{"formula": "a-AlPCaOx (Al:P:Ca = 64:22:14)", "xc": "ML-r2SCAN with HSE06's shift", "remark": "a learned potential made the glass; this method failed a lab check", "predicted optical band gap (Tauc) [eV]": 6.34}